# Neural-network predictions for materials that may not exist

We ran ML-r²SCAN+U on Ni3GeNb2(VO4)6 (R3) and found that its bulk modulus is 133 GPa.
We ran ML-DFT (r2SCAN) on the (110) surface of OsRu3Pb4Se12 (I-42m) and found that its work function is 4.7 eV.
We ran ML-DFT (r2SCAN) on a ZrRh/a-ZrO<sub>2</sub> stack (remark: a learned potential made the glass; this method failed a lab check) and found that its effective work function is 3.8 eV.
We ran ML-r²SCAN+rVV10 on tetragonal sulfuryl difluoride (P4/mmm) and found that its electron effective mass is 0.7 electron masses.
We ran ML-DFT (r2SCAN) on monoclinic SrRuSn<sub>2</sub> (P2<sub>1</sub>/m) and found that its plasma frequency is 3.4 eV.
When tetragonal LaCu<sub>2</sub>GaP (I4mm) is calculated with ML-DFT (r2SCAN), the plasma frequency is 4.4 eV.
When CaPdAl9 (P63/mmc) is calculated with ML-DFT (r2SCAN), the shear modulus is 33 GPa.
When the (111) surface of ScSe (Fm-3m) is calculated with ML-DFT (r2SCAN), the surface energy is 0.9 J/m².